* (011) NaCl·H2O surface (No. 51): ML-r2SCAN+U surface formation energy 0.22 J/m2
* Cu2HgSiTe3S (No. 2), Pd_Cu: an ML model of the study of a defect (r2SCAN+rVV10, against HSE06's band edges) (remark: further charges may be stable) defect formation energy (DFE) with EF at the center of the band gap, under defect-favoring growth conditions 1.43 eV
* Ca2Rh3Ir3Co4 (No. 10): ML-DFT (r2SCAN) shear modulus G 72 GPa
* amorphous Co55Sr38Mo7: ML-DFT (r2SCAN) (remark: a learned potential made the glass) energy of formation from the elements 0.16 eV per atom
* amorphous Sr45Al33Si22 oxide: ML-DFT (r2SCAN) (remark: a learned potential made the glass) predicted Eg including tail states 3.98 eV
* VAl31Sb8As24 (No. 8): ML-hybrid DFT (HSE06) predicted E_gap 1.27 eV
* RhPS (No. 198), S hopping between interstitial positions, path: the easiest: ML-HSE06 on a learned potential's paths migration barrier 1.02 eV
* amorphous B82H9Ti9 at 2.146 g/cm³: ML-r2SCAN+rVV10 (remark: a learned potential made the glass) energy of formation from the elements -0.03 eV per atom
* Ca4CdF10 (No. 166): ML-DFT (r2SCAN) mh 4.5 mₑ
* Pm-3m KTaO3(110) on P63mc CuI(10-10): ML-r2SCAN+rVV10 with HSE06 band edges ΔEv (KTaO3 relative to CuI) -2.84 eV
* HfMg4C4N (No. 139): ML-DFT (r2SCAN) electrical resistivity at 300 K 26.6 micro-ohm cm
* HfTi15O32 (I-4m2): ML-DFT (r2SCAN) shear modulus G 56 GPa
* Al2O3/NiSi interface: ML-DFT (r2SCAN) (remark: a learned potential made the glass) W_sep (unrelaxed) 1.16 J/m2
* Al2O3/CuZr interface, with 4.5 interfacial O atoms per nm²: ML-DFT (r2SCAN) (remark: a learned potential made the glass) W_sep (unrelaxed) 3.11 J/m2
* Al2InGa10Sn (P4/mmm): ML-DFT (r2SCAN) compression modulus 57 GPa
* NiAl(110) bonded to ilmenite-structured ZnTiO3(0001): ML-r2SCAN+rVV10 (remark: this method failed a lab check) separation work 1.22 J/m2
* Cs3PO3S (No. 11): ML-DFT (r2SCAN) shear modulus G 8.0 GPa
* LiMg4Fe2H13 (P63/mmc), (10-11) surface, from the bulk band edges: ML-DFT (r2SCAN) ionization potential (IP) 4.74 eV
* a-Ge41Si16Se43: an ML model of a learned potential ρ 4.17 g cm⁻³
* HfO2 (Pca21), interstitial Ne: an ML model of the study of a defect (r2SCAN, against HSE06's band edges) (remark: further charges may be stable) defect formation energy (DFE) with EF at the center of the band gap, under defect-favoring growth conditions 3.67 eV
* Ca2Ni2Sn2Sb3 (No. 160): ML-DFT (r2SCAN) compression modulus 60 GPa
* a-Si0.67B0.24Ta0.09O0.845N0.72: ML-r2SCAN+rVV10 (remark: a learned potential made the glass) Young's modulus (Y) 125 GPa
* a-Zr70Nb30 (at.%): ML-DFT (r2SCAN) (remark: a learned potential made the glass) ρ 7.01 g cm⁻³
* ScPtZn2 (No. 59): ML-DFT (r2SCAN) predicted E_gap 0.00 eV
* VPd12Ti3 (No. 123): ML-DFT (r2SCAN) compression modulus 193 GPa
* (11-20) PoTeSe surface (No. 156), from the bulk band edges: ML-hybrid DFT (HSE06) ionization potential (IP) 5.17 eV
* CuPtGaIn (No. 174): ML-DFT (r2SCAN) plasma frequency ωp 6.63 eV
* Al(001) bonded to rock salt-structured NaCl(110): ML-r2SCAN+rVV10 with HSE06 band edges electron injection barrier 2.66 eV
* amorphous Sn59Ni30In8Ge3 oxide: ML-r2SCAN+rVV10 (remark: a learned potential made the glass) Young's modulus (Y) 122 GPa
* Ba2SrAl (No. 123): ML-DFT (r2SCAN) compression modulus 14.4 GPa
* a-Ge6As30Te57S7: ML-r2SCAN+D3 (remark: a learned potential made the glass) predicted electronic gap not counting tail states 1.06 eV
* Ba3Sr4In4 (No. 71): ML-DFT (r2SCAN) plasma frequency ωp 1.76 eV